Properties predicted by machine learning for real and hypothetical materials (not calculations).

amorphous Mo87In13 oxide was studied in ML-r²SCAN+rVV10 (remark: a learned potential made the glass), where its E_form equals -2.23 eV/atom. A vanadium atom occupying a S lattice site in C10H17N3PbS2 (P-1) was studied in ML-HSE06 hybrid DFT (remark: further charges may be stable), where its (+1/0) thermodynamic transition level above the valence band edge equals 1.35 eV. the crystalline Ti3ZrN4–HfSiO4 interface was studied in ML-r2SCAN meta-GGA (remark: a learned potential made the glass; this method failed a lab check), where its WF_eff equals 3.84 eV. Within ML-HSE06 hybrid DFT, non-crystalline Ga18Ge6Se7Te69 (remark: a learned potential made the glass) is found to have a predicted band gap excluding tail states of 1.33 eV. Within ML-r²SCAN with HSE06 band edges, interstitial O in Mg3SeO2 (Immm) (remark: further charges may be stable) is found to have a (+1/0) thermodynamic transition level above the valence band edge of 0.16 eV. Within ML-r²SCAN+rVV10 with HSE06 band edges, a P(010)/MgTi2O5(001) junction, fit 3 is found to have a VBO (P − MgTi2O5) of 2.20 eV. non-crystalline SiTaScTiOxNy (Si:Ta:Sc:Ti = 44:39:9:8, O:N = 74:26) was studied in an ML model of a learned potential, where its mass density (ρ) equals 4.89 g/cm^3. Within ML-r²SCAN with HSE06's shift, amorphous Zr81Mg19 oxide (remark: a learned potential made the glass; this method failed a lab check) is found to have a predicted Tauc gap of 5.18 eV. K9Co7O16 (P2) was studied in ML-r²SCAN+U, where its hole effective mass equals 20.6 m_e. Within ML-HSE06 hybrid DFT, ScAl3Si4O14 (R3) is found to have a predicted band-gap energy of 6.81 eV. Within ML-r2SCAN meta-GGA, amorphous Se66Mg18Ti10Al6 oxynitride with 9% N (remark: a learned potential made the glass) is found to have an E_form of -1.88 eV/atom. Within ML-HSE06 hybrid DFT, Ba2ZrO4 (P21/m) is found to have a predicted band-gap energy of 5.16 eV.